Estimates, from a fitted model

For each compound: ML-estimated band gap [eV]; ML-estimated Debye temperature Θ_D [K]; ML-estimated thermal conductivity κ [W/(cm K)]; ML-estimated enthalpy of formation [eV/atom]; ML-estimated incompressibility [GPa]
Cs2.97K0.03BP2 2.17 130 0.0086 -0.52 15.0
CsGe5Sb0.08B0.92O12 4.78 410 0.0222 -2.06 82
GaAs0.24Sb0.76 0.66 280 0.106 -0.25 60
Sn0.89In0.11S 1.13 220 0.0071 -0.49 33.7
Ce8O15Sb2 2.63 360 0.0214 -3.41 113
Tb2EuO4Cl 2.67 320 0.0344 -3.59 99
Cs2LiBiCl6 3.47 170 0.00393 -1.77 19.9
Cu2BSeS2 1.86 330 0.0229 -0.34 96
LiGeCl4 4.51 200 0.0102 -1.36 15.4
BaIn2Cl8 [P2/c] 4.75 170 0.0062 -1.77 19.8
BaZn2H8Fe 2.36 340 0.0156 -0.25 39.0
NaLa(Te2O5)2 3.84 260 0.0103 -1.72 41.1
Zn2NBr0.44I0.56 2.95 270 0.0283 -0.54 70
Pb3P1.94As0.06S8 2.39 190 0.0072 -0.48 28.9
NbCuTeF [P4/nmm] 0.86 200 0.0350 -1.21 76
Ga0.99Si0.01Se 2.13 210 0.128 -0.87 31.9
Rb2V3O8 0.84 290 0.0159 -2.47 36.5
EuMg6InSn4Se16 1.63 220 0.0102 -1.02 43.9
CsMo5S8 0.61 270 0.0283 -0.93 57
CdSb2Se4 1.14 160 0.0075 -0.36 31.9
LiSrP 2.10 380 0.0354 -1.11 46.4
BaY2S4 2.95 300 0.0189 -2.46 65
Cs2AgBi0.85Sb0.15Br6 2.14 140 0.00345 -1.25 23.6
K4Rb2BeTe2S2 2.83 170 0.0073 -1.21 18.5
Ca3LaAs3 0.83 290 0.0164 -1.42 54
Sn1.01In0.01Y0.008Ga0.002Te 0.25 200 0.0272 -0.31 37.1
NiC2(ON)2 3.43 380 0.056 -0.49 37.9
TlAlS3 2.34 190 0.0092 -0.80 23.4
Ca2SiTe4 1.42 180 0.0103 -1.09 30.1
PrTeI 1.91 150 0.0097 -1.69 28.3
K0.3Na0.7Ga0.96S2 3.47 260 0.0187 -1.20 33.5
Eu1.83Ta14.95Nb0.05O32 0.24 400 0.0289 -2.98 177